{"compound": "ZrTi4N", "space_group": "C2/c", "system": "(20-1) surface", "method": "ML-r²SCAN", "workfunction [eV]": 3.9}
{"compound": "Nb3Te(21-31) surface", "space_group": "R-3c", "method": "ML-r²SCAN", "workfunction [eV]": 3.7}
{"compound": "V2Ni2Pd", "space_group": "P4/mbm", "system": "(210) surface", "method": "ML-GGA-PBEsol", "workfunction [eV]": 4.6}
{"compound": "Ni3GaGe2(10-11) surface", "space_group": "P6/mmm", "method": "ML-r²SCAN", "workfunction [eV]": 4.7}
{"compound": "Mg5Zn4Bi(101) surface", "space_group": "C2/m", "method": "ML-r²SCAN", "workfunction [eV]": 3.8}
{"compound": "PtAuInBi(100) surface", "space_group": "Pmm2", "method": "ML-r²SCAN", "workfunction [eV]": 4.4}
{"compound": "ThCr2Si2-type SmCo2P2(001) surface", "method": "ML-r²SCAN", "workfunction [eV]": 2.3}
{"compound": "Y2Mn3Sn(0001) surface", "space_group": "R-3m", "method": "ML-r²SCAN", "workfunction [eV]": 3.1}
{"compound": "Ca3Mg7Tl4", "space_group": "C2/m", "system": "(100) surface", "method": "ML-r²SCAN", "workfunction [eV]": 3.2}
{"compound": "RbNi6In4(01-18) surface", "space_group": "P-3m1", "method": "ML-r²SCAN", "workfunction [eV]": 3.4}
{"compound": "ZrCu3(211) surface", "space_group": "Pm-3m", "method": "ML-r²SCAN", "workfunction [eV]": 3.9}
{"compound": "ScTi4N5", "space_group": "Immm", "system": "(001) surface", "method": "ML-r²SCAN", "workfunction [eV]": 2.5}